ML estimates (not simulated directly)

With ML-r2SCAN+rVV10, we obtain for amorphous Sc62La23Zr15 oxide (remark: a learned potential made the glass) a Young's modulus of 120 GPa.

With ML-r²SCAN, we obtain for Pb on InAlAs2(110) an interfacial energy of 0.52 J/m2.

Calculations on PdBa2K in I4/m, #87 with ML-PBEsol + SOC yield an intrinsic resistivity at 300 K of 35.4 micro-ohm cm.

Calculations on Ga4SeS4 in C2/m, #12 with ML-HSE yield an estimated electronic band gap of 2.37 eV.

With ML-r2SCAN+rVV10, we obtain for LiMgAlF6 in P321 a κ_L (avg., isotopically pure, 300 K, r2SCAN-BTE) of 6.2 W/(m·K).

Calculations on a neutral vanadium-site vacancy (v_V) in Ti2V2Zn2OF2 in I4/mmm, #139 (in the vanadium-rich limit) with ML-r²SCAN yield a ΔE_f of 0.95 eV.

With ML-HSE06 + SOC, we obtain for the InxAl1−xAs (x = 0.9375)/InxAl1−xAs (x = 0.3125) heterojunction, (001) orientation, at the in-plane lattice constant of In0.25Al0.75As0.5Sb0.5 (remark: this method failed a lab check) a conduction-band edge of In0.3125Al0.6875As above that of In0.9375Al0.0625As of 0.83 eV.

With ML-r²SCAN, we obtain for chlorine in hexagonal close-packed cobalt at 650 K a grain boundary segregation free energy of -1.11 eV.